Source of all values: a machine-learned model estimating the named method's output, not calculations or measurements. Some random noise has been added.

System: a carbon–molybdenum defect pair (C_i–Mo_i) in theta-alumina; functional: ML-HSE; pair binding energy (neutral defects, positive if bound): 5.42 eV.
For the binding energy of the complex for neutral pair from neutral constituents (isolated defects minus complex) of the Si(Ga)-Zr(Ga) associate in zinc blende GaAs (F4̄3m), ML-HSE yields -0.1 eV.
For the Fe–F complex (Fe_i–F_i) in zircon-type hafnium orthosilicate, the binding energy of the complex for neutral defects (energy released on pairing) at the ML-HSE level of theory is 5.43 eV.
ML-HSE predicts the pair binding energy (positive means attraction) for neutral pair from neutral constituents for the (C_O–Se_O) defect complex in rutile GeO2 to be about 0.9 eV.
The table lists the ML-HSE E_bind for neutral pair from neutral constituents (> 0 is attractive) for a Na-for-Si substitution adjacent to the Cu interstitial in alpha-quartz silicon dioxide (P3221) as 8.84 eV.
The ML-HSE result for the pairing energy (neutral defects, positive = bound) of a vacancy of C next to Zr on C's site in C (Fd-3m) is about 8.44 eV.
ML-HSE | a native Cu interstitial complexed with a vacant Cu site ($\mathrm{Cu_{i}}$–$\mathrm{Va_{Cu}}$) in cuprite Cu$_{2}$O | binding energy of the complex (neutral pair from neutral constituents, energy released on pairing) | about 3.3 eV
ML-HSE binding energy (neutral defects, positive = bound) for Hf on W's site next to interstitial Au in 2H-WS2 (P63/mmc): 1.2 eV.
As for the iron–arsenic complex (FeBe–AsO) in bromellite (BeO), the association energy (neutral defects, > 0 is attractive) with ML-HSE comes out at 6.42 eV.
